crystal, space group, case, functional, remark, result
AgOsRu2, #63, -, "ML-r2SCAN, from the Fermi surface", -, mean plasma frequency 4.84 eV
C24H28LiN8S4Pr, #82, -, ML-r2SCAN+rVV10, -, hole mass 9.5 m_e
anti-bixbyite Ca3N2, -, H at an interstitial site, "an ML model of the study of a defect (r2SCAN, against HSE06's band edges)", further charges may be stable, "defect's formation energy in mid-gap, under the growth that favours it -0.09 eV"
CdCl6K2Mn, #225, -, ML-r2SCAN+U+rVV10, -, electron effective mass 0.38 m_e
ordered Zn0.5Cd0.5SnSb1.5As0.5, #5, -, ML-r2SCAN+rVV10, -, shear modulus 23.9 GPa
"SrSn0.5Ge0.5O3/KTaO3 heterojunction, coherently strained to (001)-oriented SrSnO3", -, -, an ML model of a dielectric-dependent hybrid + SOC, this method failed a lab check, hole barrier from the first layer into the second -0.07 eV
CsEuSbTe3, P21/c, (100) surface, ML-r2SCAN+rVV10, -, ionization potential 2.15 eV
AgCa2Se4Y, #10, -, ML-r2SCAN+rVV10, -, formation energy -1.85 eV/atom
RbScTe2, #194, -, ML-HSE06, -, estimated band gap 1.59 eV
double perovskite BiLaO6Sr2, -, (10-1)-oriented surface, ML-r2SCAN+rVV10, -, surface energy 1.14 J/m2
amorphous Si40Y33B27 oxide, -, -, ML-r2SCAN with HSE06's shift, a learned potential made the glass; this method failed a lab check, estimated Tauc gap 6.55 eV
GeO8Zr3, #1, T = 300 K, ML-r2SCAN, -, isotopically pure lattice thermal conductivity 4.9 W/(m K)